Neural-network predictions for possibly hypothetical materials (not simulated directly)

When Ba₂ZnN₂ (001) covered by LaTaO₄ (100) is calculated with ML-r2SCAN+rVV10 (remark: this method failed a lab check), the work of interfacial separation is 1.2 J/m2.
When tetragonal IrCo₂Zn in P4/mmm is calculated with ML-r²SCAN, the formation energy is 0.0 eV atom⁻¹.
When a (101)-oriented surface of tetragonal Sr₂NiTeO₆ in I4/m (from the bulk band edges) is calculated with ML-HSE, the ionization potential is 5.8 eV.
When a (102)-oriented surface of tetragonal AgHg₂InS₄ in I4̄2m is calculated with an ML model of the study of adsorption in HSE06+D4 (starting from r2SCAN+rVV10's structures), the energy change on oxygen adsorption using the HSE06 hybrid functional with Grimme's D4 dispersion is 2.4 eV.
When cubic BaSrAs₂O₆ in Fm3̄m is calculated with ML-r²SCAN, the shear elastic modulus is 83 GPa.
We ran ML-HSE06 with spin–orbit coupling on the In₀.₄₃₇₅Al₀.₃₁₂₅Ga₀.₂₅As₀.₄₃₇₅P₀.₅₆₂₅/In₀.₁₂₅Al₀.₆₈₇₅Ga₀.₁₈₇₅P interface, coherently strained to (110)-oriented GaAs (remark: this method failed a lab check) and found that its valence band step from In₀.₁₂₅Al₀.₆₈₇₅Ga₀.₁₈₇₅P to In₀.₄₃₇₅Al₀.₃₁₂₅Ga₀.₂₅As₀.₄₃₇₅P₀.₅₆₂₅ is 0.4 eV.
We ran ML-r2SCAN+rVV10 with HSE06 band edges on R-3m Sr3V2O8(0001) on Pnma BiF3(010) and found that its valence band step from BiF₃ to Sr₃V₂O₈ is 2.0 eV.
When monoclinic C₁₁H₁₂NO₅P in P2₁ is calculated with ML-r2SCAN+rVV10, the effective mass of electrons is 6 m₀.
We ran ML-r2SCAN with HSE06 band edges on substitutional Ir on the Sn site in beta-NaFeO2-type MgSnN₂ (remark: further charges may be stable) and found that its charge-state transition level (+/0) referenced to the VBM is 1.7 eV.
When monoclinic Ba₂ScWNO₅ in P2₁ is calculated with ML-r²SCAN, the electronic part of the relative permittivity at the r²SCAN level is 5.0.
We ran an ML model of the study of adsorption in HSE06+D4 (starting from r2SCAN's structures) on a (11̄0)-oriented surface of triclinic AgFeO(SeO₃) in P1̄ and found that its adsorption energy E_ads of H₂O calculated using HSE06 with the D4 dispersion correction is -0.8 eV.
When amorphous Ge₀.₄Se₀.₂₆S₀.₃₄ is calculated with ML-r2SCAN+D3 (remark: a learned potential made the glass), the estimated gap without tail states is 1.8 eV.